However they are worded, all statements below give machine-learned estimates of the named method's results, not calculations or measurements. Some random noise has been added.

The estimated HSE06 result for the Eb (neutral pair from neutral constituents, positive = bound) of the C_{i}-As_{C} complex in zinc blende SiC is about 1.2 eV.
The estimated HSE06 number for the association energy (positive if bound) for neutral defects of Be on Si's site next to interstitial Cr in Si2N2O (Cmc21) is 6.0 eV.
The estimated HSE06 data give the binding energy (positive if they attract) (between neutral defects) for the Cᵢ-Moᵢ associate in theta-alumina as 5.1 eV.
Estimated HSE06 binding energy Eb (positive = bound) for neutral pair from neutral constituents for the (V(O)–Br(O)) defect complex in bromellite (beryllium oxide): about -0.5 eV.
For the pairing energy (positive means attraction) for neutral pair from neutral constituents of C on Ti's site next to interstitial N in rutile TiO2 (P42/mnm), estimated HSE06 yields about 1.19 eV.
Next is a Fe–Mn defect pair (Fe$_{\mathrm{W}}$–Mn$_{\mathrm{i}}$) in 2H-WSe$_{2}$ (P6$_{3}$/mmc), where estimated HSE06 puts the pair binding energy (neutral pair from neutral constituents, > 0 is attractive) at 2.2 eV.
As for a vacancy of Sr next to Na on Sr's site in tetragonal SrTiO3 (I4/mcm), the binding energy Eb for neutral defects (positive means attraction) with estimated HSE06 comes out at -0.2 eV.
Estimated HSE06 binding energy (positive if they attract) (between neutral defects) for a vacancy–Li defect pair (Vac_{Sn}–Li_{Sn}) in cassiterite (SnO₂): -0.7 eV.
